Surrogate-model predictions

{"formula": "orthorhombic Hf1 O2", "sg": "Pca21, no. 29", "case": "defect pair of P on the O site and Sc on the Hf site", "xc": "ML-predicted HSE06 hybrid DFT", "binding energy Eb for (P_O-Sc_Hf)⁰ from P_O⁺¹ + Sc_Hf⁻¹ (isolated defects minus complex) [eV]": 0.49}
{"formula": "α-Al2O3", "sg": "R-3c, no. 167", "case": "defect pair of Sn on the Al site and C in an interstitial position", "xc": "ML-estimated HSE06 hybrid DFT", "binding energy Eb for (Sn_Al-C_i)⁺³ from Sn_Al⁺¹ + C_i⁺² (isolated defects minus complex) [eV]": -0.57}
{"formula": "3C-SiC", "case": "defect pair of a C-on-Si antisite and In on the C site", "xc": "ML-HSE06 hybrid DFT", "binding energy Eb for neutral defects (isolated defects minus complex) [eV]": 2.26}